# Properties predicted by machine learning (not simulated directly)

amorphous In71Si20W6Sn3 oxide; ML-r2SCAN with HSE06's shift (remark: a learned potential made the glass; this method failed a lab check); estimated Tauc-plot optical bandgap: 3.08 eV
TiIr on a F-terminated diamond(111) substrate; ML-r2SCAN meta-GGA; interfacial energy γ: -4.03 J/m2